Properties predicted by machine learning for possibly hypothetical materials (not simulated directly)

We ran ML-r2SCAN meta-GGA on MgPtO3 (Pbca) and found that its intensity of the strongest IR band is 521 km/mol.
We ran ML-r2SCAN meta-GGA on Li4Sr4Sb3As (P63/mmc) and found that its intensity of the strongest IR band is 930 km/mol.
We ran ML-r2SCAN meta-GGA on Sb3O4Br (Cmcm, orthorhombic) and found that its intensity of the strongest IR band is 2515 km/mol.
We ran ML-r2SCAN+rVV10 and r2SCAN on Ba5Ca3Te8 (R-3m) and found that its intensity of the strongest IR band is 886 km/mol.
When CaLu4NiO8 (P63) is calculated with ML-r2SCAN meta-GGA, the intensity of the strongest IR band is 2334 km/mol.
When Ca3SrY2Sb2O12 (R3, rhombohedral) is calculated with ML-r2SCAN meta-GGA, the intensity of the strongest IR band is 3017 km/mol.
When melilite-type Ba2ZnGe2O7 is calculated with ML-r2SCAN meta-GGA, the intensity of the strongest IR band is 1363 km/mol.
When AgLaSCl2 (P1, triclinic) is calculated with ML-r2SCAN meta-GGA, the intensity of the strongest IR band is 263 km/mol.
We ran ML-r2SCAN meta-GGA on Be2Si2SbP3 (C2, monoclinic) and found that its intensity of the strongest IR band is 576 km/mol.
When TlAg3Al4O12 (Im-3, cubic) is calculated with ML-r2SCAN and HSE06, the intensity of the strongest IR band is 6735 km/mol.
When HgGa4As4Se (R3m, rhombohedral) is calculated with ML-r2SCAN meta-GGA, the intensity of the strongest IR band is 845 km/mol.
When Re2Se3S (P-1, triclinic) is calculated with ML-r2SCAN+rVV10 and r2SCAN, the intensity of the strongest IR band is 69 km/mol.
When Ti3N4 (Pbam, orthorhombic) is calculated with ML-r2SCAN meta-GGA, the intensity of the strongest IR band is 5495 km/mol.
When KPrO4 (P4/nbm, tetragonal) is calculated with ML-r2SCAN+rVV10 and r2SCAN, the intensity of the strongest IR band is 878 km/mol.
We ran ML-r2SCAN meta-GGA on CrY3S6 (P21/m, monoclinic) and found that its intensity of the strongest IR band is 958 km/mol.
We ran ML-r2SCAN+rVV10 and r2SCAN on CaFe2H8SeO11 (P-1) and found that its intensity of the strongest IR band is 3355 km/mol.
We ran ML-r2SCAN+rVV10 and r2SCAN on La2TeS2 (Immm) and found that its intensity of the strongest IR band is 1199 km/mol.
When YHo3S6 (P21/m, monoclinic) is calculated with ML-r2SCAN meta-GGA, the intensity of the strongest IR band is 1198 km/mol.
When PbBrF (P4/nmm) is calculated with ML-r2SCAN meta-GGA, the intensity of the strongest IR band is 487 km/mol.
We ran ML-r2SCAN meta-GGA on Sr3Ti2O7 (I4/mmm, tetragonal) and found that its intensity of the strongest IR band is 6495 km/mol.
When Sr2Cu3O5 (Cmmm, orthorhombic) is calculated with ML-r2SCAN and HSE06, the intensity of the strongest IR band is 1463 km/mol.
When Ba2Mn(BO3)2 (R-3m, rhombohedral) is calculated with ML-r2SCAN meta-GGA, the intensity of the strongest IR band is 4209 km/mol.
We ran ML-r2SCAN meta-GGA on InF3 (Cmcm, orthorhombic) and found that its intensity of the strongest IR band is 256 km/mol.
When CuGaSiCl4 (I-4) is calculated with ML-r2SCAN meta-GGA, the intensity of the strongest IR band is 552 km/mol.
When Rb3Nd(ClO3)6 (P-1, triclinic) is calculated with ML-r2SCAN meta-GGA, the intensity of the strongest IR band is 2940 km/mol.
When Ca2Se3 (Pnma, orthorhombic) is calculated with ML-r2SCAN+rVV10 and r2SCAN, the intensity of the strongest IR band is 309 km/mol.
We ran ML-r2SCAN meta-GGA on LiSnF5 (C2/c, monoclinic) and found that its intensity of the strongest IR band is 351 km/mol.
We ran ML-r2SCAN+rVV10 and r2SCAN on In2Te2S (I41md, tetragonal) and found that its intensity of the strongest IR band is 385 km/mol.
We ran ML-r2SCAN+rVV10 and r2SCAN on Sr6N2Te3 (I4/mmm, tetragonal) and found that its intensity of the strongest IR band is 3678 km/mol.
When Sr7MgCr8F40 (P212121, orthorhombic) is calculated with ML-r2SCAN+U and HSE06, the intensity of the strongest IR band is 1653 km/mol.
We ran ML-r2SCAN meta-GGA on Ho(GeO3)Cl (P2221, orthorhombic) and found that its intensity of the strongest IR band is 617 km/mol.
When Cs6Al9ZnAg4F42 (P1, triclinic) is calculated with ML-r2SCAN meta-GGA, the intensity of the strongest IR band is 1540 km/mol.